These calculated values have been blurred a little, so none is exact

When a hydrogen–hydrogen defect pair (H<sub>i</sub>–H<sub>i</sub>) in polar orthorhombic HfO<sub>2</sub> [#29] is calculated with approximate HSE06, the transition level above valence band (+2/0) is 3.62 eV. We ran approximate HSE06 on an oxygen–oxygen defect pair (O<sub>i</sub>–O<sub>C</sub>) in 4H-SiC and found that its transition level above valence band (+2/0) is 0.46 eV. We ran approximate HSE06 on a nickel–boron defect pair (Ni<sub>i</sub>–B<sub>Si</sub>) in Si and found that its transition level above valence band (0/-1) is 0.84 eV. When an oxygen vacancy (V<sub>O</sub>) in ceria (CeO<sub>2</sub>) [#225] is calculated with approximate HSE06 (remark: a lower state of v_O(+1) may be missing), the transition level above valence band (+2/+1) is 3.06 eV.